| Formula | Symmetry | Theory | Average electron effective mass [m_e] |
|---|---|---|---|
| trigonal SrCaZnF6 | P-31c, #163 | ML-DFT (r2SCAN) | 0.59 |
| monoclinic NiFe2Cl6 | P2_1, #4 | ML-r2SCAN+U+rVV10 | 18.1 |